- single-layer WS$_{2}$–a-Ta$_{0.9}$B$_{0.1}$O$_{2.4}$ interface: ML-r²SCAN with hybrid band edges (remark: a learned potential made the glass; this method failed a lab check) ΔE$_{c}$ (Ta$_{0.9}$B$_{0.1}$O$_{2.4}$ minus WS$_{2}$) 0.64 eV
- tetragonal Ga$_{5}$AgTe$_{8}$ in P$\bar{4}$2m: ML-HSE06 predicted band-gap energy 0.96 eV
- VGe$_{2}$/AlGaN$_{2}$(10$\bar{1}$0) interface: ML-r²SCAN with HSE06 band edges (remark: this method failed a lab check) Schottky barrier height for electrons 1.57 eV
- orthorhombic Ti$_{7}$Si$_{3}$O$_{20}$ in Cmmm: ML-r2SCAN electronic part of the relative permittivity (ε$_{el}$) 5.63
- melt-quenched amorphous GeSiTe (atomic ratio Ge:Si:Te = 12:18:70): an ML model of a learned potential specific mass 4.73 g/cm^3
- melt-quenched amorphous BaSe (atomic ratio Ba:Se = 8:92): ML-r²SCAN+rVV10 (remark: a learned potential made the glass) gravimetric density 4.43 g/cm^3
- amorphous Ni56Nb25P19: ML-r2SCAN (remark: a learned potential made the glass; the modulus is about 15% above a fully relaxed glass's) modulus of elasticity in tension 151 GPa
- Mg0.0625Cd0.125Zn0.8125O/In0.1875Ga0.8125N on GaN(0001): ML-HSE06 + SOC (remark: this method failed a lab check) hole barrier from Mg$_{0.0625}$Cd$_{0.125}$Zn$_{0.8125}$O into In$_{0.1875}$Ga$_{0.8125}$N -0.09 eV
- monoclinic Ca$_{2}$B$_{2}$O$_{5}$ in P2$_{1}$/c: ML-r2SCAN static k value 7.4
- tetragonal Zn$_{2}$CaSr$_{2}$ in P4/mbm: ML-r2SCAN predicted band-gap energy 0.00 eV
- orthorhombic Pb$_{2}$Te$_{5}$(110) in Pnnm: ML-r²SCAN+rVV10 surface energy per unit area 0.28 J m⁻²
- melt-quenched amorphous Si–Y–O–N (25 at.% Si, 12.9 at.% Y, 47.8 at.% O and 14.3 at.% N): an ML model of a learned potential specific mass 3.53 g/cm^3
- orthorhombic ZnCd$_{2}$Se$_{3}$ in Imm2, Sm replacing Cd (SmCd): ML-HSE06 (remark: further charges may be stable; 4f levels left out) (+/0) CTL above the VBM 1.71 eV
- Li2CuSbS4 in I-42m: ML-r²SCAN+rVV10 electron effective mass m* 0.53 m_0
- triclinic Cu$_{24}$InY$_{3}$ in P1: ML-r2SCAN predicted band-gap energy 0.00 eV
- monoclinic Hf$_{5}$N$_{6}$(10$\bar{1}$) in C2/m: ML-LDA work function Φ 2.86 eV
- Y$_{6}$MnTe$_{2}$ in #189: ML-r²SCAN+rVV10 formation energy per atom -0.72 eV per atom
- monoclinic GaCo$_{2}$Ge(001) in P2$_{1}$: ML-RPBE N adsorption energy (RPBE) 0.31 eV
- orthorhombic CdZnTe$_{2}$ in Pmn2$_{1}$, vanadium replacing Zn, Δμ at the growth limit of lowest defect ΔH$_{f}$: ML-r²SCAN+rVV10 with HSE06 band edges (remark: further charges may be stable) formation energy with the Fermi level at midgap 1.09 eV
- diamond-structured C(110) covered by W(110): ML-r²SCAN+rVV10 with HSE06 band edges Schottky barrier height for electrons 4.09 eV
- orthorhombic Cu$_{4}$Sr$_{3}$As$_{4}$ in Immm: ML-r2SCAN formation energy per atom -0.75 eV per atom
- triclinic BeZnGe$_{2}$N$_{4}$ in P1: ML-r²SCAN, averaged at 300 K, over all directions average effective mass of holes 1.09 m_0
- triclinic Ga$_{2}$Si$_{4}$O$_{11}$ in P1: ML-r²SCAN+rVV10 hole effective mass m$_{h}$* 8.0 m_0
- tetragonal Au$_{2}$MgF$_{8}$ in I$\bar{4}$: ML-r2SCAN bulk modulus B 30.4 GPa
- rhombohedral Bi$_{2}$Ag$_{3}$Fe$_{6}$BaAs$_{3}$ in R$\bar{3}$m: ML-r²SCAN+rVV10 intraband plasma frequency 2.44 eV
- Tc-doped Au at 650 K: ML-r2SCAN ΔG$_{seg}$ at grain boundaries -0.10 eV
- hexagonal NiScTe$_{5}$ in P$\bar{6}$2m: ML-r²SCAN+rVV10 predicted band-gap energy 0.00 eV
- tetragonal KBaAsO$_{4}$·8H$_{2}$O in I4$_{1}$md: ML-r2SCAN electron effective mass m* 0.53 m_0
- triclinic Ba$_{2}$Ca$_{3}$B$_{8}$PbO$_{18}$ in P1: ML-r2SCAN predicted band-gap energy 4.66 eV
- Ge–a-Ca$_{0.7}$Lu$_{0.3}$O$_{1.15}$ interface: ML-r²SCAN with hybrid band edges (remark: a learned potential made the glass; this method failed a lab check) ΔE$_{c}$ (Ca$_{0.7}$Lu$_{0.3}$O$_{1.15}$ minus Ge) 2.28 eV
- rhombohedral Pd$_{3}$ScAg$_{4}$Te$_{8}$(02$\bar{2}$1) in R$\bar{3}$m: ML-r2SCAN surface energy per unit area 0.41 J m⁻²
- rhombohedral UTh$_{2}$Y$_{2}$O$_{10}$ in R$\bar{3}$: ML-r2SCAN predicted band-gap energy 2.04 eV